Machine-learning estimates, not calculations

Crystal  Functional  Interfacial work of separation [J/m2]
KNbO₃ (100)/RbO (001) junction  ML-r2SCAN+rVV10  0.16